Surrogate-model predictions for real and hypothetical materials.

Ba4Sn2Ge6O17 in I4_1/amd; ML-DFT-r2SCAN; G 30.6 GPa
TiCoRhGa in F-43m; ML-DFT-r2SCAN; G 88 GPa
Ti3Si in Pm-3n; ML-DFT-PBEsol; G 60 GPa
PtSb in P63/mmc; ML-r2SCAN+rVV10; G 33.8 GPa
Ca3GaAg2 in Cmmm; ML-DFT-r2SCAN; G 20.5 GPa
Y2PdZnAl4 in Amm2; ML-DFT-r2SCAN; G 60 GPa
Dy6Nb2CuWO18 in P2_12_12_1; ML-DFT-r2SCAN; G 71 GPa
Ca2Ni2Al in Pmma; ML-DFT-r2SCAN; G 28.7 GPa
MgMo6S8 in R-3; ML-DFT-r2SCAN; G 26.6 GPa
Fr2Mg3F8 in Cmmm; ML-DFT-r2SCAN; G 29.8 GPa
Ti3Nb2 in I4/mmm; ML-DFT-r2SCAN; G 27.1 GPa
Cs3In2BiAs2 in P1; ML-r2SCAN+rVV10; G 8.3 GPa